Crystal	Space group	Case	Functional	Remark	Result
InBi/c-BN(110) stack	-	-	ML-r2SCAN meta-GGA	-	specific interface energy γi 3.45 J m-2
LiTaGeO5	P21/c	(11-1) surface	ML-r2SCAN meta-GGA	-	E_surf 1.09 J m-2
a-(ZrO2)0.671(La2O3)0.22(TiO2)0.11	-	-	ML-r²SCAN with HSE06's shift	a learned potential made the glass; this method failed a lab check	estimated Tauc-plot optical bandgap 4.76 eV
amorphous Si58La42 oxynitride with 81% N	-	-	ML-r2SCAN meta-GGA	a learned potential made the glass	static relative permittivity 17.8
LaSr2F7	P3m1, No. 156	(10-10)-oriented surface	ML-r2SCAN meta-GGA	-	ionization potential 7.80 eV
Cu(001) on a B2O3(01−11) (trigonal boria type) substrate	-	-	ML-r²SCAN+rVV10 with HSE06 band edges	-	electron injection barrier 2.99 eV
ordered K0.5Li0.5S2	P41, No. 76	interstitial sulfur (S_{i}) diffusion, path: the easiest	ML-r²SCAN+rVV10 on a learned potential's paths	-	diffusion energy barrier 0.52 eV
NaI·2H2O	P-1, No. 2	-	ML-r²SCAN+rVV10	-	formation energy per atom -1.14 eV/atom
Ag24SnSi7O32	R3	-	ML-r2SCAN meta-GGA	-	formation energy per atom -1.15 eV/atom
Co3Ni9P4PdPt3	P1, No. 1	-	ML-r2SCAN meta-GGA	-	B0 212 GPa
Rh4PTe7	P21, No. 4	-	ML-r2SCAN meta-GGA	-	B0 100 GPa
orthorhombic Sb2Se3(100) with a rhombohedral NdAlO3(11-20) overlayer	-	-	ML-r²SCAN+rVV10 with HSE06 band edges	4f levels left out	valence-band edge of NdAlO3 above that of Sb2Se3 -2.10 eV